- MgIn2O6 (space group P42/mnm): ML-DFT (r2SCAN) mean phonon frequency 352 cm-1
- Pb15ZrO17 (space group Pmm2): ML-r²SCAN+rVV10 mean phonon frequency 230 cm-1
- Ba2PtGeO6 (space group Fm-3m): ML-DFT (r2SCAN) mean phonon frequency 297 cm-1
- Al2MgPdO6 (space group P21/c): ML-DFT (r2SCAN) mean phonon frequency 446 cm-1
- Sm2Al7Ir2 (space group Pm-3m): ML-DFT (r2SCAN) mean phonon frequency 210 cm-1
- TmIn2 (space group I4/mmm): ML-DFT (r2SCAN) mean phonon frequency 96 cm-1
- Hf3Si5 (space group Fdd2): ML-DFT (r2SCAN) mean phonon frequency 234 cm-1
- Cs8Si9Se3 (space group Imma): ML-r²SCAN+rVV10 mean phonon frequency 156 cm-1
- Al2GaP3O12 (space group P63/m): ML-DFT (r2SCAN) mean phonon frequency 542 cm-1
- ZnGa5P6 (space group Cm): ML-DFT (r2SCAN) mean phonon frequency 234 cm-1
- NaPaOSe2 (space group P21/m): ML-r²SCAN+rVV10 mean phonon frequency 181 cm-1
- NaScO2 (space group Pna21): ML-DFT (r2SCAN) mean phonon frequency 330 cm-1